| formula | symmetry | system | functional | remark | result |
|---|---|---|---|---|---|
| YAl3Te4 | P3m1 | - | ML-HSE06 | - | estimated band gap 0.94 eV |
| K<sub>8</sub>Dy<sub>4</sub>Hf<sub>2</sub>Al<sub>2</sub>S<sub>10</sub>O<sub>7</sub> | No. 2 | - | ML-r2SCAN | - | mean lattice thermal conductivity with one isotope of each element at 300 K by the Boltzmann equation in r2SCAN 1.50 W/(m K) |
| ZnWMnFe3Al2 | R3m | - | ML-r2SCAN | - | bulk modulus 142 GPa |
| MgAl2Se4 | R-3m | Se vacancy | ML-HSE06 | further charges may be stable | transition level above valence band (+1/0) 0.91 eV |
| Rb2VSe4 | Cmmm | - | ML-r2SCAN+rVV10 | - | shear modulus 8.0 GPa |
| Ga<sub>38</sub>Ge<sub>34</sub>Te<sub>28</sub> glass | - | - | ML-r2SCAN with HSE06's shift | a learned potential made the glass; this method failed a lab check | estimated Tauc gap 0.68 eV |
| BaZn2Si2O7 | Cmcm | Li on Zn's site, in the growth that favours it most | ML-r2SCAN with HSE06 band edges | further charges may be stable | formation energy with Fermi level in mid gap 0.44 eV |
| Si3P2O9 | I-43m | neutral O vacancy, O-rich | ML-r2SCAN | - | defect formation energy 4.58 eV |
| amorphous Ni71Y21Ta8 | - | - | ML-r2SCAN | a learned potential made the glass; the modulus is about 15% above a fully relaxed glass's | Young's modulus 90 GPa |
| NaMg2SnSe4 | P213 | - | ML-r2SCAN | - | mean lattice thermal conductivity with one isotope of each element at 300 K by the Boltzmann equation in r2SCAN 0.95 W/(m K) |
| Mn<sub>3</sub>Pd<sub>4</sub>Al | No. 139 | - | ML-r2SCAN | - | plasma frequency 3.81 eV |
| Pt<sub>2</sub>Se(331) surface | No. 225 | - | ML-r2SCAN | - | work function 5.14 eV |
| Si<sub>5</sub>As<sub>48</sub>Te<sub>14</sub>Se<sub>33</sub> glass | - | - | ML-r2SCAN+D3 | a learned potential made the glass | formation energy 0.00 eV/atom |
| La12SbP3 | C2/m | (001) surface | ML-PBEsol | - | surface energy 0.76 J/m² |
| trigonal ZrTe<sub>2</sub> (0001)/TiO<sub>2</sub> (101) (I4<sub>1</sub>/amd) interface | - | - | ML-r2SCAN+rVV10 | this method failed a lab check | work of separation 0.27 J/m² |
| Hf4Co3Rh | R-3m | - | ML-r2SCAN | - | bulk modulus 163 GPa |
| MgMnBi<sub>2</sub>Se<sub>3</sub>S<sub>3</sub> | No. 14 | - | ML-r2SCAN+U | - | bulk modulus 41.6 GPa |
| potassium hexachlororhenate(IV) | No. 225 | - | ML-r2SCAN+rVV10 | - | estimated band gap 1.81 eV |
| YRu<sub>2</sub>AlC | No. 63 | - | ML-r2SCAN | - | energy of formation -0.48 eV per atom |
| Rb2YNaCl6 | R-3 | - | ML-r2SCAN+rVV10 | - | hole mass 3.9 m_e |
| Al<sub>6</sub>S<sub>7</sub> | No. 11 | Va<sub>S</sub> defect, Δμ at the growth limit of lowest defect ΔH<sub>f</sub> | ML-r2SCAN with HSE06 band edges | further charges may be stable | formation energy with Fermi level in mid gap 1.56 eV |
| A15 tungsten | - | Sn in dilute solid solution | ML-r2SCAN | - | heat of solution from its element 1.64 eV |
| InGeSe | R-3m | N on Se's site | ML-HSE06 | further charges may be stable | transition level above valence band (+1/0) 0.01 eV |
| Ba<sub>3</sub>Te<sub>2</sub>O<sub>9</sub> | No. 15 | - | ML-HSE06 | - | electronic permittivity 3.48 |
| Ag8Cd4SnSi3Te8S8 | C2 | - | ML-r2SCAN+rVV10 | - | estimated band gap 0.78 eV |
| ordered SrAl<sub>0.25</sub>Ga<sub>0.75</sub>BiS<sub>4</sub> | No. 13 | - | ML-r2SCAN+rVV10 | - | bulk modulus 42.3 GPa |
| orthorhombic V<sub>2</sub>MoO<sub>8</sub> (100) grown on zinc-blende ZnTe (110), fit 2 | - | - | ML-r2SCAN+rVV10 with HSE06 band edges | - | valence offset (film less substrate) -1.94 eV |
| Li (110)/MgSiN<sub>2</sub> (010) interface | - | - | ML-r2SCAN+rVV10 | this method failed a lab check | work of separation 1.57 J/m² |
| CuSc<sub>2</sub>Ti<sub>5</sub>O<sub>14</sub> | No. 2 | - | ML-HSE06 | - | estimated band gap 3.47 eV |
| monolayer Bi2Te3 on Zn(0001) | - | - | ML-r2SCAN+rVV10 | - | unrelaxed work of separation 0.45 J/m² |
| Ru (0001) contact to PtSe<sub>2</sub> monolayer | - | - | ML-r2SCAN+rVV10 | - | unrelaxed work of separation 1.86 J/m² |
| ordered PbZr<sub>0.5</sub>Ti<sub>0.5</sub>O<sub>3</sub> | No. 160 | H<sub>i</sub> defect, Δμ at the growth limit of lowest defect ΔH<sub>f</sub> | ML-r2SCAN with HSE06 band edges | further charges may be stable | formation energy with Fermi level in mid gap 0.68 eV |